# Surrogate-model predictions (not simulated directly)

Crystal  Method  Remark  Work of separation [J/m²]
Cu(001) on C-terminated antiperovskite-structured Ti₃AlC(001)  ML-r²SCAN+rVV10  this method failed a lab check  3.19
TiAl(101) on M′-fergusonite-structured YTaO₄(010)  ML-r²SCAN+rVV10  this method failed a lab check  1.22
Bi(0001) on VB(101) (CrB structure)  ML-r²SCAN+rVV10  this method failed a lab check  1.39
Al(111) on B-ended YB2(0001) (aluminium diboride structure)  ML-r²SCAN+rVV10  this method failed a lab check  3.83
Cu(111) on molybdite-structured MoO₃(100)  ML-r²SCAN+rVV10  this method failed a lab check  0.89
Sn(100) on Sn-terminated orthorhombic perovskite-structured SrSnO₃(010)  ML-r²SCAN+rVV10  this method failed a lab check  1.05
Ru(0001) on KBr(110) (rock salt structure)  ML-r²SCAN+rVV10  this method failed a lab check  0.58
Sn(100) on ZrO2-terminated cubic perovskite-structured BaZrO₃(001)  ML-r²SCAN+rVV10  this method failed a lab check  0.66
Ca(001) on N-terminated δ-MoN-structured MoN(112̄0)  ML-r²SCAN+rVV10  this method failed a lab check  1.98
Mo(110) on rock salt-structured SrO(001)  ML-r²SCAN+rVV10  this method failed a lab check  1.10
Ni(001) on wurtzite-structured AlN(112̄0)  ML-r²SCAN+rVV10  this method failed a lab check  2.53
CuZn(110) on C(111) (diamond type)  ML-r²SCAN+rVV10  this method failed a lab check  1.00
Ga(010) on rutile-structured RuO₂(110)  ML-r²SCAN+rVV10  this method failed a lab check  2.22
Rh(111) on In₂O₃(112̄0) (corundum type)  ML-r²SCAN+rVV10  this method failed a lab check  1.91
Ni(111) on Ru-terminated caesium chloride-structured RuSi(111)  ML-r²SCAN+rVV10  this method failed a lab check  3.85
Rh(001) on wolframite-structured InTaO₄(010)  ML-r²SCAN+rVV10  this method failed a lab check  1.73
Ga(010) on CrB-structured TaB(111)  ML-r²SCAN+rVV10  this method failed a lab check  2.87
Sb(0001) on rutile-structured OsO₂(110)  ML-r²SCAN+rVV10  this method failed a lab check  1.28
Ir(001) on Mo2C(110) (ζ-Fe2N structure)  ML-r²SCAN+rVV10  this method failed a lab check  5.22
Ag(001) on Al-terminated aluminium diboride-structured AlB₂(101̄4)  ML-r²SCAN+rVV10  this method failed a lab check  1.98
W(110) on HfN(001) (rock salt structure)  ML-r²SCAN+rVV10  this method failed a lab check  3.76
Cu₃Au(111) on fluorite-structured CeO₂(111)  ML-r²SCAN+rVV10  this method failed a lab check  1.13
Ru(0001) on W5Si3-structured Mo₅Si₃(101)  ML-r²SCAN+rVV10  this method failed a lab check  4.88
Cr(110) on Ni2B(101) (CuAl2 structure)  ML-r²SCAN+rVV10  this method failed a lab check  4.54
Ta(110) on sinoite-structured Si₂N₂O(110)  ML-r²SCAN+rVV10  this method failed a lab check  2.67
Cu(001) on monazite-structured LaPO₄(010)  ML-r²SCAN+rVV10  this method failed a lab check  0.63
Al(001) on Sr-terminated cubic perovskite-structured SrMoO₃(001)  ML-r²SCAN+rVV10  this method failed a lab check  1.23
Rh(111) on Al-terminated 211 MAX-structured Ti₂AlC(0001)  ML-r²SCAN+rVV10  this method failed a lab check  4.95
Pd(001) on N-terminated TaN(101̄2) (tungsten carbide type)  ML-r²SCAN+rVV10  this method failed a lab check  2.46
Co(0001) on TiSi2(001) (C54 structure)  ML-r²SCAN+rVV10  this method failed a lab check  4.10
Ce(111) on Si-ended Mo3Si(110) (A15 structure)  ML-r²SCAN+rVV10  this method failed a lab check  3.26
Os(0001) on α-MoB-structured MoB(110)  ML-r²SCAN+rVV10  this method failed a lab check  4.73